Estimated by a model fitted to DFT

estimated r²SCAN+rVV10 predicts that tetragonal Zr2Ni(211)/cubic magnesium selenide (100) (remark: this method failed a lab check: work of separation) has a separation work of 1.56 J/m^2.
estimated r²SCAN+rVV10 gives hexagonal PtSn(10-10)/hexagonal tungsten disulfide (0001) (remark: this method failed a lab check: work of separation) a separation work of 0.42 J/m^2.
estimated r²SCAN+rVV10 gives palladium(111) in contact with zirconia(001) (baddeleyite type) (remark: this method failed a lab check: a work of adhesion's change between two substrates) an ideal work of separation (W_sep) of 1.37 J/m^2.
estimated r²SCAN+rVV10 predicts that Pnnm FeSe2(001) on Pbam Ca2SnO4(010) has a separation work of 1.27 J/m^2.
estimated r²SCAN+rVV10 predicts that tetragonal lutetium phosphate (100)/cubic indium arsenide (110) has a separation work of 0.78 J/m^2.
estimated r²SCAN+rVV10 predicts that Tl(0001) on WSi2(001) (molybdenum disilicide structure) (remark: this method has passed no lab check, and failed one on pairs that react) has an ideal work of separation (W_sep) of 1.52 J/m^2.
estimated r²SCAN+rVV10 gives P63/mmc Tl(10-11) on Pmn21 WTe2(001) a separation work of 0.55 J/m^2.
estimated r²SCAN+rVV10 gives zircon-type hafnium silicate (100)/tetragonal dysprosium oxytelluride (101) a separation work of 0.99 J/m^2.
estimated r²SCAN+rVV10 gives tetragonal PdHg(101)/orthorhombic Li2PdO2(001) (remark: this method failed a lab check: work of separation) a separation work of 0.63 J/m^2.
estimated r²SCAN+rVV10 predicts that Immm Nb3B4(001) on Pm-3m MgAg(111) has a separation work of 2.82 J/m^2.
estimated r²SCAN+rVV10 predicts that cubic Laves phase YPt2(110)/cubic TiIr3(110) has a separation work of 4.67 J/m^2.
estimated r²SCAN+rVV10 gives tetragonal Ti5Si4(101)/cubic ruthenium monosilicide (110) (remark: this method failed a lab check: work of separation) a separation work of 4.01 J/m^2.
estimated r²SCAN+rVV10 gives tetragonal ditantalum boride (001)/cubic ZrIr3(100) a separation work of 6.86 J/m^2.
estimated r²SCAN+rVV10 predicts that Pm-3m BaNbO3(100) on Fd-3m C(111) (remark: this method failed a lab check: work of separation) has a separation work of 3.39 J/m^2.
estimated r²SCAN+rVV10 predicts that cubic tantalum nitride (100)/bcc lithium(100) has a separation work of 1.62 J/m^2.
estimated r²SCAN+rVV10 gives body-centered tetragonal indium(001)/cubic HfRu(111) a separation work of 3.32 J/m^2.